Machine-learning estimates:

When the (001) surface of Sb2N3O (Fddd) (from the bulk band edges) is calculated with ML-r2SCAN+rVV10, the E_vac − E_VBM is 4.87 eV.

When SrAuFe (P6_3mc) is calculated with ML-HSE, the predicted energy band gap is 0.00 eV.

We ran ML-r²SCAN on LaPd2Pt2 (P4mm) and found that its room-temperature resistivity is 23.5 μΩ·cm.

When K2MnV2Sn5O15 (P3m1) (evaluated at temperature T = 300 K) is calculated with ML-r²SCAN, the lattice thermal conductivity without isotope scattering is 3.4 W/(m K).

We ran ML-r2SCAN+rVV10 with HSE06 band edges on Al(001) on LaAlO3(10−10) (rhombohedral perovskite structure) and found that its barrier height ΦBn is 1.31 eV.

When RbScZn7Ag6S12 (I2_12_12_1) is calculated with ML-r2SCAN+rVV10, the bulk modulus K is 66 GPa.

When the Ti6NiAs2(11-22) surface (P-62m) is calculated with ML-r²SCAN, the surface energy γ is 1.95 J m⁻².

We ran an ML model of the study of a defect (r2SCAN+rVV10, against HSE06's band edges) on a hydrogen interstitial defect in InGaSb2 (P-4m2) (remark: further charges may be stable) and found that its ΔHf of the defect at EF = E_VBM + Eg/2 in its most favorable growth limit is 1.80 eV.

When the AlAs/Al0.3125Ga0.6875As0.8125P0.1875 heterojunction, coherently strained to (001)-oriented In0.0625Ga0.9375P is calculated with ML-HSE06 with spin–orbit coupling (remark: this method failed a lab check), the ΔEc (Al0.3125Ga0.6875As0.8125P0.1875 relative to AlAs) is 0.37 eV.

We ran ML-HSE06 with spin–orbit coupling on the InxGa1−xAs (x = 0.3125)/Al0.9375Ga0.0625As0.875P0.125 heterojunction, coherently strained to (001)-oriented GaAs (remark: this method failed a lab check) and found that its ΔEv (In0.3125Ga0.6875As relative to Al0.9375Ga0.0625As0.875P0.125) is 0.72 eV.

When Fm-3m HfC(100) on R-3m CaCN2(01-12) is calculated with ML-r2SCAN+rVV10 with HSE06 band edges (remark: this method failed a lab check), the barrier height ΦBn is 2.67 eV.

We ran ML-r²SCAN on SrLa4Al4SiO15 (Cmmm) and found that its electronic part of the relative permittivity (εel) is 4.19.

We ran ML-RPBE on the (100) surface of La3Hg (Pm-3m) and found that its adsorption energy of atomic hydrogen at the GGA-RPBE level is -0.63 eV.

When nickel at the sodium position in beta-NaBH4 (P4_2/nmc) is calculated with ML-DD-RSH-CAM (remark: further charges may be stable), the acceptor ionization energy (0/-1) is 8.31 eV.

We ran ML-r²SCAN on the TaNbFeOsSb2(110) surface (Pmm2) and found that its surface energy γ is 2.08 J m⁻².

When the La4FeGe(20-1) surface (C2/c) is calculated with ML-r²SCAN, the work function is 2.74 eV.

When non-crystalline SiBN:H (4 at.% Si, 61 at.% B, 13 at.% N and 22 at.% H, density 2.294 g/cm³) is calculated with ML-r2SCAN+rVV10 (remark: a learned potential made the glass), the formation energy per atom (E_form) is -0.11 eV atom⁻¹.

When lanthanum at the silver position in AgCuIn2S4 (P2_1) is calculated with ML-HSE (remark: further charges may be stable), the (+1/0) CTL above the VBM is 1.22 eV.

We ran ML-HSE06 with spin–orbit coupling on the CdS1−xSex (x = 0.9375)/In0.9375Al0.0625As0.5625Sb0.4375 heterojunction, coherently strained to (110)-oriented GaSb (remark: this method failed a lab check) and found that its ΔEv (CdS0.0625Se0.9375 relative to In0.9375Al0.0625As0.5625Sb0.4375) is -1.31 eV.

We ran ML-r²SCAN on MgPdSb6 (C2/m) and found that its predicted energy band gap is 0.00 eV.

We ran ML-r2SCAN with HSE06's shift on non-crystalline Te-Ge (8 at.% Ge, balance Te) (remark: a learned potential made the glass; this method failed a lab check) and found that its predicted Tauc band gap is 0.50 eV.

We ran ML-r²SCAN on the Cs3As2Te4(011) surface (P2_1/c) and found that its E_vac − E_VBM is 3.90 eV.

We ran an ML model of the study of a defect (r2SCAN, against HSE06's band edges) on Ga on B's site in BeBPS (R3m) (remark: further charges may be stable) and found that its ΔHf of the defect at EF = E_VBM + Eg/2 in its most favorable growth limit is 1.29 eV.

We ran ML-r²SCAN on the BaLa2CoS5(211) surface (I4/mcm) (from the bulk band edges) and found that its E_vac − E_VBM is 5.14 eV.

We ran ML-r2SCAN+rVV10 with HSE06 band edges on tetragonal ZrSiSe(001)/rhombohedral InGaZnO4(11-20) (remark: this method failed a lab check) and found that its barrier height ΦBn is 0.92 eV.

When ZrAl3FeIrRu (P4212) is calculated with ML-r²SCAN, the bulk modulus K is 172 GPa.

We ran ML-r²SCAN on the K2ThTeO6(110) surface (Fm-3m) (from the bulk band edges) and found that its E_vac − E_VBM is 6.62 eV.

We ran ML-r2SCAN+D3 on non-crystalline S-Se-Sb-Si (12 at.% Se, 10 at.% Sb and 7 at.% Si, balance S) (remark: a learned potential made the glass) and found that its formation energy per atom (ΔEf) is -0.10 eV atom⁻¹.

When the GaAs1−xSbx (x = 0.0625)/Si1−xGex (x = 0.15625) heterojunction, coherently strained to (001)-oriented Ge is calculated with ML-HSE06 with spin–orbit coupling (remark: this method failed a lab check), the ΔEv (GaAs0.9375Sb0.0625 relative to Si0.84375Ge0.15625) is 0.07 eV.

When Fm-3m Ag(111) on Cc Cu2SiS3(010) is calculated with ML-r2SCAN+rVV10 with HSE06 band edges (remark: this method failed a lab check), the barrier height ΦBn is 1.53 eV.

When LuHfScFe9B6 (P6/mmm) is calculated with ML-r²SCAN, the room-temperature resistivity is 43.9 μΩ·cm.